Rough figures, taken from calculations and perturbed at random.

If you need the band offset VBM(Ca3Ti2O7) − VBM(La2Si2O7) for Cmc21 Ca3Ti2O7(100) on P21/c La2Si2O7(011), approximate r2SCAN+rVV10 with HSE06 band edges gives about 0.64 eV.
Approximate r2SCAN+rVV10 with HSE06 band edges band offset VBM(MoSe2) − VBM(AlSb) for AlSb(111)B covered by MoSe2(0001): 0.44 eV.
System: AgScSe2(10-12) covered by BaGeO3(001); functional: approximate r2SCAN+rVV10 with HSE06 band edges; band offset VBM(BaGeO3) − VBM(AgScSe2): -3.6 eV.
For LiH(100) covered by Sr3P4(110), the band offset VBM(Sr3P4) − VBM(LiH) at the approximate r2SCAN+rVV10 with HSE06 band edges level of theory is about 1.14 eV.
Note on KHgF3(110) covered by VFeSb(110): band offset VBM(VFeSb) − VBM(KHgF3) with approximate r2SCAN+rVV10 with HSE06 band edges is about 0.6 eV.
Method: approximate r2SCAN+rVV10 with HSE06 band edges; property: band offset VBM(Sr2TiO4) − VBM(PtP2); structure: I4/mmm Sr2TiO4(001) on Pa-3 PtP2(100); value: about -3.13 eV.
Note that the approximate r2SCAN+rVV10 with HSE06 band edges band offset VBM(Mg3NF3) − VBM(HfPdSn) for Pm-3m Mg3NF3(100) on F-43m HfPdSn(100) is -2.44 eV.
For Fm-3m BaTe(100) on Im-3 IrP3(100), approximate r2SCAN+rVV10 with HSE06 band edges gives the band offset VBM(BaTe) − VBM(IrP3) as -1.59 eV.
For SiGe(110) covered by ilmenite-type CaSnO3(10-14), the band offset VBM(CaSnO3) − VBM(SiGe) expected from approximate r2SCAN+rVV10 with HSE06 band edges is -3.6 eV.
For Ca4As2O(001) covered by Sr4P2O(101), approximate r2SCAN+rVV10 with HSE06 band edges gives the band offset VBM(Sr4P2O) − VBM(Ca4As2O) as -0.29 eV.
Within approximate r2SCAN+rVV10 with HSE06 band edges, the band offset VBM(Te) − VBM(HfO2) for ferroelectric orthorhombic HfO2(110) covered by Te(10-10) comes to 2.84 eV.
Here the band offset VBM(Gd3NbO7) − VBM(Zn2V2O7) for Zn2V2O7(021) covered by Gd3NbO7(100) (remark: 4f levels left out) is given by approximate r2SCAN+rVV10 with HSE06 band edges as about -0.27 eV.
In this work, the band offset VBM(SrHfO3) − VBM(RbAu) for RbAu(110) covered by SrHfO3(001) at the approximate r2SCAN+rVV10 with HSE06 band edges level is about -2.91 eV.
